Wherever a method is named below, the value is a machine-learned estimate of what it would give, not a calculation or measurement. Some random noise has been added.

The short answer is that the ML-HSE06 interstitial detachment energy (cost of moving the added interstitial far from the cluster, all species neutral) for the defect in germanium made by adding the Ru_i defect to a monovacancy with two S substituted in its first shell is about 2.7 eV.
For the binding energy (cost of moving the two defects far apart, all species neutral) of a pair of adjacent defects in SiGe comprising the C_i defect and a single Cr interstitial, ML-HSE06 yields 1.7 eV.
The value we adopt for the ML-HSE06 total binding energy (energy released on assembling the neutral cluster from isolated neutral defects) of the vacancy-centred N2V cluster in Si (Fd-3m) is 4.7 eV.
The ML-HSE06 data give the interstitial binding energy (relative to the existing neutral cluster and a distant neutral interstitial, positive if bound) for a cluster of two In substituted next to a vacancy in Ge (Fd-3m) with an interstitial N atom attached as 3.50 eV.
Result for a defect pair in SiGe, ordered as zinc blende (the real alloy is random) with the Ca-on-Ge substitution next to the O-on-Ge substitution, ML-HSE06 level, binding energy (cost of moving the two defects far apart, all species neutral): 3.1 eV.
In this work, the complex binding energy (sum of the two neutral formation energies minus that of the neutral pair) for a complex of substitutional O on the Ge site and Cr on the Si sublattice at nearest-neighbour separation in SiGe at the ML-HSE06 level is 2.57 eV.
For reference, the ML-HSE06 incremental interstitial binding energy for a vacancy with three Ga on neighbouring lattice sites in Ge (Fd-3m) with interstitial Co attached (remark: all defects neutral) is 2.7 eV.
When Na at an interstitial site added to the Ga2V cluster in Ge (Fd-3m) (remark: all defects neutral) is treated with ML-HSE06, the incremental interstitial binding energy is about 2.0 eV.
Our ML-HSE06 estimate of the interstitial-to-cluster binding energy for Cl at an interstitial site held at the vacancy-dopant cluster Al3V in Si (Fd-3m) (remark: all defects neutral) is about 5.00 eV.
The total association energy (energy released when the vacancy and all dopants come together, all species neutral) obtained with ML-HSE06 for the SnS3V complex in germanium is about 6.6 eV.
This section concerns a complex of Li on the Si sublattice and Pt on the Si sublattice at nearest-neighbour separation in SiGe, ordered as zinc blende (the real alloy is random), whose neutral-state binding energy in ML-HSE06 is 0.44 eV.
For the first-neighbour pair formed by Bi occupying one Si site and Sr occupying one Ge site in SiGe, ordered as zinc blende (the real alloy is random), we find the ML-HSE06 neutral complex binding energy to be 1.5 eV.
Next is a monovacancy with three S and one Ge substituted in its first shell in silicon (remark: all defects neutral), where ML-HSE06 puts the total binding energy at 8.63 eV.
Result for the Ti interstitial adjacent to one Cl atom in an interstitial position in germanium, ML-HSE06 level, neutral-pair binding energy: about 0.4 eV.
Q: What is the ML-HSE06 binding energy (drop in energy from two distant neutral defects to one neutral pair) for substitutional C on the Ge site and the Ti_Ge substitutional defect in adjacent positions in the Ge (Fd-3m) lattice? A: 1.82 eV.
